Crystal & Symmetry & System & Theory & Remark & Result \\
\hline
CaGa$_{2}$GeN$_{4}$ & No. 121 & vacancy on the Ca sublattice, under the most favorable growth conditions for the defect & ML-r²SCAN with HSE06 band edges & further charges may be stable & formation energy (E$_{F}$ = E$_{g}$/2) 3.69 eV \\
In$_{x}$Al$_{1-x}$Sb (x = 0.3125)/MgS$_{1-x}$Se$_{x}$ (x = 0.75) interface, coherently strained to (110)-oriented In$_{0.875}$Al$_{0.125}$P & - & - & ML-HSE06 with spin–orbit coupling & this method failed a lab check & valence band offset of the first layer with respect to the second layer 2.54 eV \\
Li$_{2}$SrO$_{2}$ & No. 164 & - & ML-r2SCAN & - & ε$_{∞}$ (r2SCAN) 3.15 \\
Y & No. 225 & neutral single vacancy, Y-rich growth conditions & ML-r2SCAN & - & formation enthalpy 1.74 eV \\
Ba8PtAu2 & C2/m & (001) surface & ML-r2SCAN & - & electron work function 2.36 eV \\
amorphous Si86Nb14 oxide & - & - & an ML model of a learned potential & - & mass density (ρ) 2.46 g/cm^3 \\
a-B$_{0.8}$Er$_{0.2}$O$_{1.5}$/SiGe$_{3}$ & - & - & ML-r²SCAN with hybrid band edges & a learned potential made the glass; this method failed a lab check; 4f levels left out & electron tunneling barrier 3.76 eV \\
GeSiO$_{4}$ & No. 152 & Al incorporated on the Si sublattice & ML-r²SCAN with HSE06 band edges & further charges may be stable & transition level ε(-/0) measured from the VBM 2.31 eV \\